Estimates, from a fitted model

For each compound: ML-estimated band-gap energy [electronvolts]; ML-estimated thermal conductivity λ [W m⁻¹ K⁻¹]; ML-estimated formation energy [eV per atom]
PdMoF$_6$: 1.97 2.68 -2.20
PtBr$_2$: 1.87 3.78 -0.32
Mo$_2$CI$_8$: 1.09 1.00 -0.17
Sn$_{0.82}$Co$_{0.18}$O$_2$: 3.10 14.3 -1.83
Ag$_2$CdSn$_{0.84}$Ge$_{0.16}$S$_4$: 1.88 0.79 -0.43
Cs4Na3Nb2In3S13: 2.61 0.69 -1.23
Ag$_{0.78}$In$_{0.18}$Ga$_{0.82}$Se$_2$ [I$\bar{4}$2d, No. 122]: 1.73 0.64 -0.54
Zn$_{0.95}$Sr$_{0.05}$S: 3.52 6.1 -1.09
Te0.82Se0.18: 0.53 1.29 -0.04
MnSm$_2$PbS$_5$: 1.34 0.91 -1.62
Ca5Ge2O12W [Pnma]: 4.30 1.56 -2.84
Rb$_2$ZrH$_4$Br$_2$: 3.57 1.31 -1.02
BaCeAgS$_3$ [Cmcm, No. 63]: 2.11 0.96 -1.91
K$_3$AlSb$_2$ [P$\bar{1}$, No. 2]: 1.19 1.11 -0.55
Sr4BaTe4S: 3.14 2.14 -2.05
Li$_2$Se$_4$SiZn: 3.08 2.31 -1.01
AgLaGeS$_4$: 2.85 0.81 -1.17
RhFe(VO$_4$)$_2$: 1.38 4.36 -1.93
Ba2DyTaO6 [R-3]: 4.43 2.96 -3.50
Cs0.9Rb0.1TaTeO6: 3.43 2.29 -2.18
Sr$_2$Nb$_{1.7}$Sb$_{0.3}$O$_7$: 3.95 1.24 -3.08
Cd0.14Ga0.8Sb0.86Te0.2: 0.74 3.74 -0.24
Cu$_{0.12}$Sr$_{1.88}$ZnMoO$_6$: 2.27 2.40 -2.54
MgPb$_2$(PO$_5$)$_2$ [P2$_1$/c, No. 14]: 3.08 3.44 -2.04
Na$_4$(HfSe$_5$)$_3$: 1.74 1.03 -1.03
Lu(BiS2)3: 0.99 0.73 -0.76
Mg0.31Sn0.69Se: 0.95 0.82 -0.71
CuAsSnSe$_4$ [I$\bar{4}$, No. 82]: 0.99 0.94 -0.28
Cd$_{0.07}$Zn$_{0.93}$Se: 2.56 6.4 -0.85
VMg$_2$N$_3$: 2.48 9.6 -1.06
Cs$_{2.91}$Na$_{0.09}$As: 0.88 0.364 -0.48
Al0.06In4.94CuSe8: 1.19 1.98 -0.61